Crystal, Symmetry, Theory, Result
tetragonal LaScO2Te, I4mm, ML-DFT-r2SCAN, ion-clamped dielectric constant 6.98
monoclinic Ba6Nb4V2Cu3O24, C2/m, ML-r²SCAN and HSE06, ion-clamped dielectric constant 4.51
tetragonal K2Ga4Br2O13, P4/m, ML-r²SCAN and r²SCAN+rVV10, ion-clamped dielectric constant 3.11
monoclinic Tm2MgLa4O10, P21/c, ML-r²SCAN and HSE06, ion-clamped dielectric constant 4.10
hexagonal InGaO3, P63/mmc, ML-DFT-r2SCAN, ion-clamped dielectric constant 4.07
triclinic Rb2CdCr4O14·2H2O, P-1, ML-DFT-HSE06, ion-clamped dielectric constant 2.81
triclinic Cs2InBTe5, P-1, ML-r²SCAN and r²SCAN+rVV10, ion-clamped dielectric constant 5.82
monoclinic RbCa4Mg2ScS8, C2/m, ML-DFT-r2SCAN, r2SCAN electronic dielectric constant 4.72
triclinic C11H8FeN4O7, P-1, ML-DFT-r2SCAN, r2SCAN electronic dielectric constant 3.71
tetragonal Sr3GeO5, P4/ncc, ML-r²SCAN0, ion-clamped dielectric constant 3.04
Ba2AsMoO6, Fm-3m, ML-r²SCAN+U and HSE06, ion-clamped dielectric constant 5.59
tetragonal Al4SiSe4, I-4, ML-HSEsol, ion-clamped dielectric constant 6.59
orthorhombic YGa11N12, Cmc21, ML-DFT-r2SCAN, r2SCAN electronic dielectric constant 5.69
triclinic ordered AgAuI2.4Br3.6, P-1, ML-DFT-HSE06, ion-clamped dielectric constant 5.92
La4Ti2V4B2O17, P21/c, ML-DFT-HSE06, ion-clamped dielectric constant 5.41
monoclinic Sr2Be2NiGe2O7, P21, ML-DFT-r2SCAN, r2SCAN electronic dielectric constant 4.13
orthorhombic Ba2SnS3F2, Pnma, ML-DFT-r2SCAN, ion-clamped dielectric constant 4.04
SrCdTiTe3, Cc, ML-DFT-HSE06, ion-clamped dielectric constant 8.0
orthorhombic CaCd2O3, Cmcm, ML-DFT-r2SCAN, r2SCAN electronic dielectric constant 4.25
monoclinic Tl4GeS4, Cc, ML-DFT-r2SCAN, r2SCAN electronic dielectric constant 7.53
rhombohedral Ba6ZrNb4O18, R-3m, ML-DFT-r2SCAN, r2SCAN electronic dielectric constant 4.59
monoclinic CuHgSi3N5, C2, ML-DFT-r2SCAN, r2SCAN electronic dielectric constant 6.17
monoclinic K2MgHfS4, P2/m, ML-DFT-HSE06, ion-clamped dielectric constant 4.75
monoclinic NiGa2S4, C2, ML-DFT-HSE06, ion-clamped dielectric constant 5.83
monoclinic CsAc(SO4)2, P21/m, ML-DFT-r2SCAN, ion-clamped dielectric constant 2.57
triclinic Zn3NiV4O14, P1, "ML-HSE06, on the structure from r²SCAN+U", ion-clamped dielectric constant 4.06
orthorhombic Ba5O2(AsO4)2, Amm2, ML-DFT-HSE06, ion-clamped dielectric constant 3.04
monoclinic Sr2(GeN2)Cl2, C2/m, ML-DFT-r2SCAN, ion-clamped dielectric constant 3.71
monoclinic LuGaO2S, P21/c, ML-DFT-r2SCAN, ion-clamped dielectric constant 4.63
Ca2MgMnGe4O12, C2, ML-r²SCAN+U and HSE06, ion-clamped dielectric constant 3.23
CrTaNbO6, P42nm, ML-PBEsol+U, ion-clamped dielectric constant 7.18
orthorhombic Rb2ZrSe3, Cmcm, ML-r²SCAN and r²SCAN+rVV10, ion-clamped dielectric constant 4.71